Machine-learning estimates, not calculations

ML-estimated r2SCAN+rVV10 predicts that orthorhombic ZrTe5(010) on orthorhombic BaZnOS(110) (remark: this method failed a lab check: work of separation) has a work of separation of 0.42 J m⁻². ML-estimated r2SCAN+rVV10 gives trigonal GeO2(10-11) on cubic BP(110) a work of separation of 1.52 J m⁻². ML-estimated r2SCAN+rVV10 gives cubic ScSe(100) on trigonal Ti6O(10-10) a work of separation of 1.84 J m⁻². ML-estimated r2SCAN+rVV10 gives MgCu2-type ZrW2(111) on tetragonal CoPt(100) a work of separation of 5.27 J m⁻². ML-estimated r2SCAN+rVV10 gives NaCl-type PaN(111) on rhombohedral MoS2(0001) (remark: this method failed a lab check: work of separation) a work of separation of 1.9 J m⁻². ML-estimated r2SCAN+rVV10 gives P-62m TaN(10-10) on P4/nmm BiOCl(001) (remark: this method failed a lab check: work of separation) a work of separation of 0.88 J m⁻². ML-estimated r2SCAN+rVV10 predicts that monoclinic YTaO4(11-1) on orthorhombic Ag2GeS3(100) has a work of separation of 0.35 J m⁻². ML-estimated r2SCAN+rVV10 predicts that orthorhombic PtSi(100) on hexagonal Zn(0001) has a work of separation of 1.97 J m⁻².